Approximate values from a learned model for real and hypothetical materials (not simulated directly).

According to ML-DFT (r2SCAN), monoclinic Cu5B5Pd4Rh6 [C2/m] has a 633 nm reflectance of 60 %.
At the ML-DFT (r2SCAN) level, Sc2Cu12P7 [P-6] shows a ⟨ε2^inter⟩ (800–2500 nm) of 28.
At the ML-DFT (LDA) level, rhombohedral MnTi3S6 [R-3] shows a density of states at the Fermi energy of 0.41 per eV per atom.
At the ML-r2SCAN+rVV10 level, tetragonal MoCa7Zn8Sn16As32 [P-4] shows an energy of cohesion of 3.3 eV/atom.
According to ML-DFT (r2SCAN), tetragonal Ca2RhPd3Ge4 [P-4m2] has a modulus of hydrostatic compression of 107 GPa.
According to ML-r2SCAN shifted to the HSE06 gap, monoclinic HfZrPt2Ge2 [Pm] has a refractive index at 589 nm of 4.8.
At the ML-r2SCAN+rVV10 level, monoclinic Se8H12NO5PS2 [P2_1/m] shows a hole density-of-states effective mass of 4 m₀.
According to ML-DFT (r2SCAN), hexagonal lanthanum fluoride [P6_3/m] has a c-axis hole effective mass of 4 m₀.